Estimated by a model fitted to DFT

formula, functional, remark, result
trigonal SiO2(10-10) grown on orthorhombic PdF4(010), surrogate r2SCAN+rVV10, -, interface separation energy 2.85 J/m²
hexagonal Sc5Si3(10-10) grown on orthorhombic TaB(010), surrogate r2SCAN+rVV10, -, interface separation energy 4.02 J/m²
P4/mmm TiAl(001) on Pm-3m PrB6(111), surrogate r2SCAN+rVV10, -, interface separation energy 3.5 J/m²
orthorhombic FeB(210) grown on cubic CaSe(100), surrogate r2SCAN+rVV10, this method failed a lab check: work of separation, interface separation energy 1.05 J/m²
cubic LaNi2(100) grown on rhombohedral LiPb(11-20), surrogate r2SCAN+rVV10, -, interface separation energy 1.61 J/m²
Cmcm ZrSi(111) on P63/mmc GaSe(0001), surrogate r2SCAN+rVV10, this method failed a lab check: work of separation, interface separation energy 0.48 J/m²
NiAl(110) bonded to zinc blende-structured BN(110), surrogate r2SCAN+rVV10, this method failed its lab check, work of interfacial separation per unit area 1.4 J/m²
hexagonal Sr(10-11) grown on hexagonal SrAs(10-10), surrogate r2SCAN+rVV10, this method failed a lab check: work of separation, interface separation energy 1.15 J/m²
cubic GeTe(110) grown on orthorhombic Rh2S3(010), surrogate r2SCAN+rVV10, -, interface separation energy 1.05 J/m²
tetragonal SnO(001) grown on rhombohedral LaAlO3(01-12), surrogate r2SCAN+rVV10, -, interface separation energy 0.56 J/m²
cubic YIr2(100) grown on monoclinic NdNbO4(010), surrogate r2SCAN+rVV10, this method failed a lab check: work of separation, interface separation energy 1.78 J/m²
cubic Sr3SnO(100) grown on cubic Mo(110), surrogate r2SCAN+rVV10, -, interface separation energy 2.11 J/m²
cubic Rh(110) grown on orthorhombic Rb2S3(100), surrogate r2SCAN+rVV10, this method failed a lab check: work of separation, interface separation energy 2.08 J/m²
orthorhombic HfSi(210) grown on tetragonal Na2HgO2(001), surrogate r2SCAN+rVV10, this method failed a lab check: work of separation, interface separation energy 0.88 J/m²
tetragonal NbPd3(112) grown on hexagonal YGa2(10-11), surrogate r2SCAN+rVV10, -, interface separation energy 3.05 J/m²
P6/mmm ZrB2(0001) on Fm-3m Rb2S(110), surrogate r2SCAN+rVV10, this method failed a lab check: work of separation, interface separation energy 1.15 J/m²
trigonal IrGe4(0001) grown on tetragonal FePt(101), surrogate r2SCAN+rVV10, -, interface separation energy 2.77 J/m²
P4/nmm CaHI(001) on P-3m1 CaMg2N2(10-11), surrogate r2SCAN+rVV10, -, interface separation energy 0.26 J/m²
orthorhombic BiTi8O7(010) grown on cubic KZnF3(110), surrogate r2SCAN+rVV10, this method failed a lab check: work of separation, interface separation energy 0.84 J/m²
tetragonal AlGaAs2(001) [zincblende (100)] grown on tetragonal SrZnF4(001), surrogate r2SCAN+rVV10, -, interface separation energy 0.93 J/m²
P42/nmc Nb4O5(100) on Fd-3m MgCu2(100), surrogate r2SCAN+rVV10, -, interface separation energy 2.83 J/m²
Fd-3m Ge(111) on P63mc PbI2(0001), surrogate r2SCAN+rVV10, -, interface separation energy 0.3 J/m²
cubic TmN(100) grown on rhombohedral BaNiF6(11-20), surrogate r2SCAN+rVV10, -, interface separation energy 1.9 J/m²
orthorhombic HfSi2(001) grown on hexagonal Tb(0001), surrogate r2SCAN+rVV10, -, interface separation energy 3.2 J/m²
rhombohedral Sr2NI(0001) grown on cubic InP(111)B, surrogate r2SCAN+rVV10, -, interface separation energy 0.22 J/m²
tetragonal In(001) grown on rhombohedral KLaTe2(0001), surrogate r2SCAN+rVV10, this method failed a lab check: work of separation, interface separation energy 0.45 J/m²
monoclinic Ni3Sn4(20-1) grown on cubic Ca(100), surrogate r2SCAN+rVV10, -, interface separation energy 2.15 J/m²
Fm-3m TbTe(100) on Fm-3m VH2(111), surrogate r2SCAN+rVV10, -, interface separation energy 1.03 J/m²
P21/c SrNb2O6(011) on I4/mcm RbN3(100), surrogate r2SCAN+rVV10, -, interface separation energy 0.65 J/m²
tetragonal In(101) grown on cubic Ba3SnO(111), surrogate r2SCAN+rVV10, -, interface separation energy 1.39 J/m²
F-43m YPtSb(110) on Pn-3m Ag2O(100), surrogate r2SCAN+rVV10, -, interface separation energy 2.86 J/m²
P41212 TeO2(100) on I41/amd ZrSiO4(110), surrogate r2SCAN+rVV10, -, interface separation energy 0.51 J/m²